{"compound": "(Tb,Hg)O_x-inserted amorphous SiO₂/HfO₂ (inserted cations: 75% Tb, 25% Hg)", "method": "ML-r2SCAN", "remark": "a learned potential made the glass; this method failed a lab check; the HfO2 is largely crystalline", "Vth change [V]": -0.677}
{"compound": "(Po,Ac)O_x-inserted amorphous SiO₂/HfO₂ (inserted cations: 75% Po, 25% Ac)", "method": "ML-r2SCAN", "remark": "a learned potential made the glass; this method failed a lab check; the HfO2 is largely crystalline", "Vth change [V]": -0.853}
{"compound": "(Ti,Cs)O_x-inserted amorphous SiO₂/HfO₂ (inserted cations: 75% Ti, 25% Cs)", "method": "ML-r2SCAN", "remark": "a learned potential made the glass; this method failed a lab check; the HfO2 is largely crystalline", "Vth change [V]": -0.651}
{"compound": "(Mo,Be)O_x-inserted amorphous SiO₂/HfO₂ (inserted cations: 75% Mo, 25% Be)", "method": "ML-r2SCAN", "remark": "a learned potential made the glass; this method failed a lab check; the HfO2 is largely crystalline", "Vth change [V]": -0.121}